At the ML-r2SCAN level, ordered Sr₀.₅Ca₀.₅Al₂(331) surface (space group #216) shows a surface energy of 0.89 J/m2.
According to ML-r2SCAN, Tb₁₂ZnCo₈Bi₄P₄(102) surface (space group #38) has a surface energy of 1.15 J/m2.
According to ML-r2SCAN, zinc-blende ZnO(110) surface has a surface energy of 1.21 J/m2.
At the ML-r2SCAN level, the (021) surface of Er2Pd3Os5 (space group Cmc21) shows a surface energy of 2.08 J/m2.
According to ML-r2SCAN, Ba₂LaAl₆Si₃(01-18) surface (space group #166) has a surface energy of 0.78 J/m2.
At the ML-r2SCAN+rVV10 level, the (01-11) surface of NiBiSb (space group P3m1) shows a surface energy of 0.66 J/m2.
At the ML-r2SCAN level, RbCuIrTaO₆(100) surface (space group #216) shows a surface energy of 0.92 J/m2.
According to ML-r2SCAN+U, Y₂FeAlS₆(01-15) surface (space group #148) has a surface energy of 0.56 J/m2.
According to ML-r2SCAN, SrW₆O₁₂(3-1-24) surface (space group #148) has a surface energy of 1.19 J/m2.
At the ML-r2SCAN level, Mn5Si3-type pentaniobium trisilicide(0001) surface shows a surface energy of 2.10 J/m2.
According to ML-r2SCAN+rVV10, the (140) surface of SnH2S (space group Amm2) has a surface energy of 0.20 J/m2.
At the ML-PBEsol level, LaPd₂C₂(112) surface (space group #127) shows a surface energy of 1.08 J/m2.